Surrogate-model predictions

1. crystalline InGaZnO4, with Ga and Zn ordered in rows, Ta on In's site next to interstitial O: ML-estimated HSE06 complex binding energy with E_F at mid-gap 0.26 eV
2. θ-Al2O3, Cl at an O site beside C on the O site: ML-estimated HSE06 binding energy (positive if they attract) (between neutral defects) 3.69 eV
3. diamond cubic Si (space group Fd-3m), nitrogen at a silicon site beside silver on the silicon site: ML-HSE06 energy released by the reaction Ag_Si(0) + N_Si(+1) → Ag_Si–N_Si(+1) 1.61 eV
4. monoclinic HfO2 (space group P21/c), interstitial Li next to interstitial N: surrogate HSE06 neutral-state association energy 3.49 eV
5. 4H-SiC, Mg occupying one C site paired with one Be atom in an interstitial position at nearest-neighbour distance: estimated HSE06 binding energy, neutral complex from neutral partners 4.2 eV
6. diamond (C), 1NN complex of a single Co interstitial with one H atom in an interstitial position: surrogate HSE06 binding energy (positive if they attract) (Fermi level at the valence band's top) -0.73 eV
7. β-Si3N4, I_N-V_Si complex: surrogate HSE06 energy gain upon I_N(0) + v_Si(-4) → I_N–v_Si(-4) 3.45 eV
8. zinc-blende BN, nearest-neighbor pair of In replacing a B atom and substitutional C on the B sublattice: ML-HSE06 energy gain upon C_B(-1) + In_B(0) → C_B–In_B(-1) 0.93 eV